YScFeAu (space group Amm2) / ML-r2SCAN / TD: 226 K
SnW(AsO4)2 (space group C2/m) / ML-r²SCAN+U / electron DOS effective mass: 5 m0
Fr2Tl6BiCl11 (space group P-1), at 300 K / ML-r²SCAN+rVV10 / lattice thermal conductivity κL: 0.4 W/m·K
La3Si6N11 (space group P4/mmm) / ML-r2SCAN / net spin moment: 0.00 μB per atom